Crystal & Symmetry & Case & Theory & Remark & Result \\
\hline
Ti4GaB6 & Cmmm & - & ML-r²SCAN & - & predicted band gap 0.0 eV \\
a-ScHfOx (Sc:Hf = 94:6) & - & - & ML-r2SCAN+rVV10 & a learned potential made the glass & Young's modulus 140 GPa \\
Zn4B6O13 & I-43m & - & ML-r2SCAN, quasi-harmonic to first order & - & mean linear thermal expansion at 300 K by r2SCAN 3 10⁻⁶/K \\
β-Al0.5Ga1.5O3/β-Al1.25Ga0.75O3 on β-Al0.75Ga1.25O3(010) & - & - & an ML model of a dielectric-dependent hybrid with spin–orbit coupling & this method failed a lab check & electron barrier from the first layer into the second 0.8 eV \\
Sr3Ca2Zn2 & C2/m & - & ML-r²SCAN & - & formation energy -0.1 eV per atom \\
monolayer BiOBr on As(0001) & - & - & ML-r2SCAN+rVV10 & - & unrelaxed work of separation 0.2 J/m² \\
CuAu(101)/O-terminated delafossite-type PtCoO2(01−11) & - & - & ML-r2SCAN+rVV10 & this method failed a lab check & work of separation 1.9 J/m² \\
YAu5 & F-43m & (100) surface & ML-r²SCAN & - & work function 4.7 eV \\
YHoMgZrO & P4/mmm & - & ML-r²SCAN & - & formation energy -1.2 eV per atom \\
Rb2ZnSi4 & P-4m2 & - & ML-HSE & - & predicted band gap 1.7 eV \\
CaZnOS & Pnma & - & ML-r²SCAN & - & hole mass 1.0 m_e \\
InGaAs (68.75% In)/InAlAs (87.5% In) heterojunction, pseudomorphic on InAs0.25P0.75(001) & - & - & ML-HSE06 with spin–orbit coupling & this method failed a lab check & hole barrier from the first layer into the second 0.0 eV \\
Zr5Fe11 & R-3m & - & ML-GGA-PBEsol & - & predicted band gap 0.0 eV \\
vanadium phosphorus trisulfide & Pnnm & - & ML-r2SCAN+rVV10 & without LO-TO splitting & highest zone-center phonon 573 cm⁻¹ \\
gallium(III) selenide & Cmc2_1 & (100) facet & ML-r2SCAN+rVV10 & - & surface energy 0.4 J/m² \\
HfCoSi3 & Cmmm & (151) facet & ML-GGA-PBEsol & - & surface energy 2.0 J/m² \\
Ni(111)/ζ-Fe2N-type Mo2C(101) & - & - & ML-r2SCAN+rVV10 & this method failed a lab check & work of separation 4.1 J/m² \\
MgZrAlSn & P4/mmm & - & ML-r²SCAN & - & bulk modulus 85 GPa \\
InV3O9 & P-43m & - & ML-DD-RSH-CAM with spin-orbit coupling & - & predicted band gap 6.3 eV \\
GaAs/Hg0.375Mg0.625S0.5625Se0.4375 heterojunction, pseudomorphic on InAs(001) & - & - & ML-HSE06 with spin–orbit coupling & this method failed a lab check & electron barrier from the first layer into the second 0.2 eV \\
AgTaO3/LaAl0.75Y0.25O3 heterojunction, pseudomorphic on PbGeO3(001) & - & - & an ML model of a dielectric-dependent hybrid with spin–orbit coupling & this method failed a lab check & hole barrier from the first layer into the second 0.7 eV \\
TiN(110)/monolayer phosphorene junction & - & - & ML-r2SCAN+rVV10 & - & unrelaxed work of separation 2.0 J/m² \\
AsH4(Ge2HO4)(Ge2H2O4)·2H2O & P-1 & - & ML-r2SCAN+rVV10 & - & formation energy -1.1 eV per atom \\
ScIr5 & F-43m & - & ML-r2SCAN, quasi-harmonic to first order & - & mean linear thermal expansion at 300 K by r2SCAN 8 10⁻⁶/K \\